Q: What does ML-r²SCAN give for a film of Nb<sub>3</sub>Te on SiGe(100)?
A: The energy per unit interface area is 0.59 J/m^2.

Task: estimate the ML-DD-RSH-CAM result for a N vacancy in tetragonal BeSiN<sub>2</sub> (No. 122) (remark: further charges may be stable).
Answer: charge-state transition level (0/-) referenced to the VBM 5.42 eV

Task: estimate the ML model of a learned potential result for amorphous S oxynitride with 40% N.
Answer: ρ<sub>mass</sub> 3.05 g/cm^3

Task: estimate the ML-r2SCAN+rVV10 result for triclinic ordered PtSe<sub>0.2</sub>S<sub>0.8</sub> (No. 2).
Answer: average electron effective mass 0.79 mₑ